Calculated results with some random noise added

Calculations on Cl(i) diffusion in fluorite-type calcium fluoride (Fm-3m, cubic) (q=+1) with approximate r²SCAN yield a 3D migration barrier of 1.09 eV.
Calculations on K(i) diffusion in α-quartz silica (P3221, trigonal) (q=+1) with approximate r²SCAN yield an E_m along [0 0 1] of 0.65 eV.
Calculations on H migration by the interstitial mechanism in Y2O3 (Ia-3) (bixbyite, charge +1) with approximate r²SCAN yield a 3D migration barrier of 1.01 eV.
Calculations on Ta(i) diffusion in rutile germanium dioxide (P42/mnm, tetragonal) (q=+3) with approximate r²SCAN yield an E_m along [0 0 1] of 3.03 eV.
With approximate r²SCAN, we obtain for Na(i) diffusion in ordered zinc-blende Si0.5Ge0.5 (F-43m, cubic) (q=+1) a 3D migration barrier of 0.98 eV.
Calculations on C migration by the vacancy mechanism in LiTaO3 (R3c) (rhombohedral, on O's site, paired with a vacancy of O, charge 0) with approximate HSE (remark: The lowest form's or the saddle's largest moves, in the smaller cell and then in HSE06, add up to over 0.8 Å, so HSE06's value is less sure) yield a migration energy barrier E_m parallel to the (0 0 1) plane of 1.57 eV.
With approximate HSE, we obtain for Ga(i) diffusion in wurtzite beryllium oxide (P63mc, hexagonal) (q=+1) a migration energy barrier E_m parallel to the (0 0 1) plane of 1.72 eV.
Calculations on V(As)-mediated Se(As) diffusion in aluminum arsenide (AlAs) (q=+2) with approximate r²SCAN (remark: The guest and the vacancy have formal charges of one sign, so they may repel, and be kept together only by the definition) yield a 3D migration barrier of 2.56 eV.
Calculations on Ru(i) diffusion in zinc oxide (ZnO) (q=+3, unpaired electrons: 1) with approximate HSE (remark: The search reached its limit of time before it had tried every likely hop, so a lower path is likelier than usual) yield a 3D migration barrier of 1.28 eV.
With approximate r²SCAN, we obtain for W(i) diffusion in β-gallium oxide (C2/m, monoclinic) (q=+6) (remark: r2SCAN's barrier changed by +0.30 eV from the smaller supercell to the larger, so it may not be converged in the cell's size; The r2SCAN search in 90 sites also met a path whose top is at only about 1.7 eV) an E_m along [0 1 0] of 2.01 eV.
With approximate r²SCAN, we obtain for Ta migration by the interstitial mechanism in Y3Al5O12 (Ia-3d) (garnet, charge +5) (remark: In r2SCAN a form with the displaced host atom further from the guest, or the host further rearranged, lies up to 0.5 eV below the lowest compact form) a 3D migration barrier of 1.8 eV.
Calculations on In(i) diffusion in anatase titanium dioxide (I41/amd, tetragonal) (q=+3) with approximate HSE yield a 3D migration barrier of 0.65 eV.